# Machine-learning estimates for materials that may not exist (not first-principles results)

| crystal | space group | case | functional | remark | result |
|---|---|---|---|---|---|
| BeAlO2(OH) | No. 160 | (10-14) surface | an ML model of the study of adsorption in HSE06 (starting from r2SCAN's structures) | - | adsorption energy of H by HSE06 1.26 eV |
| amorphous Si56Th44 oxynitride with 5% N | - | - | ML-r2SCAN with HSE06's shift | a learned potential made the glass; this method failed a lab check | estimated Tauc gap 5.61 eV |
| CsInCuAgHg2S6 | No. 2 | (001) surface | ML-r2SCAN+rVV10 | - | ionization energy 3.77 eV |
| Ti23IrN12 | Pmm2 | - | ML-DFT-r2SCAN | - | formation energy -1.47 eV/atom |
| barium indium arsenide Ba3In2As4 | No. 15 | - | ML-r2SCAN+rVV10 | - | hole mass 0.39 m_e |
| Hg7Zn8MnTe8S8 | No. 160 | (01-15) surface | ML-r2SCAN+rVV10 | - | surface energy 0.45 J/m2 |
| melt-quenched amorphous Ga–Sb–Se (35 at.% Ga, 8 at.% Sb and 57 at.% Se) | - | - | ML-r2SCAN+D3 | a learned potential made the glass | formation energy -0.53 eV/atom |
| NaTa0.75Sb0.25O3/LaScO3 on BaTiO3(001) | - | - | an ML model of a dielectric-dependent hybrid+SOC | this method failed a lab check | electron barrier from the first layer into the second 2.17 eV |
| gold scandium oxide Au2ScO4 | No. 15 | - | ML-DFT-r2SCAN | - | shear modulus 55 GPa |
| melt-quenched amorphous Sr0.38Si0.33B0.29Ox | - | - | ML-r2SCAN+rVV10 | a learned potential made the glass | formation energy -3.04 eV/atom |
| Ba4Si7Sn3O21 | C2221 | - | ML-r2SCAN+rVV10 | - | formation energy -2.91 eV/atom |
| RbSbTeSe | No. 1 | - | ML-r2SCAN+rVV10 | - | hole mass 1.41 m_e |
| strontium aluminum bromide SrAl2Br8 | No. 13 | - | ML-r2SCAN+rVV10 | - | hole mass 4.8 m_e |
| BaPd2U2 intermetallic | No. 139 | neutral vacant Ba site, μ_Ba at the Ba-rich limit | ML-DFT-r2SCAN | - | formation energy 2.37 eV |
| Mo alloyed with Ti (T = 850 K) | - | - | ML-DFT-r2SCAN | - | free energy of segregation to grain boundaries -0.10 eV |
| melt-quenched amorphous Si0.48La0.34Mg0.18Ox | - | - | ML-r2SCAN+rVV10 | a learned potential made the glass | formation energy -3.30 eV/atom |
| BaAg4 intermetallic | No. 69 | (110) surface | ML-DFT-r2SCAN | - | work function 3.04 eV |
| nickel fluoride | No. 2 | (1-11) surface | ML-r2SCAN+rVV10 | - | surface energy 0.82 J/m2 |
| melt-quenched amorphous Zr0.43Ti0.33La0.12Y0.12Ox | - | - | ML-r2SCAN+rVV10 | a learned potential made the glass | formation energy -3.62 eV/atom |
| monolayer MoSe2 in contact with Pt(110) | - | - | ML-r2SCAN+rVV10 with HSE06 band edges | this method failed a lab check | electron barrier 0.94 eV |
| Pd6CuBi | P4/mmm | - | ML-DFT-r2SCAN | - | formation energy -0.14 eV/atom |
| Ba2Y2S5 | C2/m | (100) surface | ML-r2SCAN+rVV10 | - | surface energy 0.61 J/m2 |
| monolayer MoS2 on TaN(100) | - | - | ML-r2SCAN+rVV10 | - | unrelaxed work of separation 1.63 J/m² |
| NbPt2/AlGaAs2(001) | - | - | ML-DFT-r2SCAN | - | interface energy 0.92 J/m² |
| Cs6K2Zr4Ti12O35Te | P1 | - | ML-PBEsol+U | - | electronic permittivity 3.86 |
| Ti3Pt5/InAlAs2(001) | - | - | ML-r2SCAN with HSE06 band edges | this method failed a lab check | electron barrier 0.57 eV |
| wurtzite-derived Zn2PN3 | - | H at an interstitial site | an ML model of the study of a defect (r2SCAN, against HSE06's band edges) | further charges may be stable | defect's formation energy in mid-gap, under the growth that favours it 1.86 eV |
| amorphous Y72As23Mn5 oxide | - | - | an ML model of a learned potential | - | density 4.76 g/cm³ |
| scandium carbodiimide | No. 167 | - | ML-DFT-HSE06 | - | electronic permittivity 3.92 |
| LiAcOCl2 | No. 129 | - | ML-DFT-HSE06 | - | estimated band gap 5.75 eV |
| melt-quenched amorphous La0.48Al0.36Si0.16Ox | - | - | ML-DFT-r2SCAN | a learned potential made the glass | estimated gap with tail states 4.25 eV |
| Ti3GeO8 | No. 215 | - | ML-DFT-HSE06 | - | estimated band gap 3.96 eV |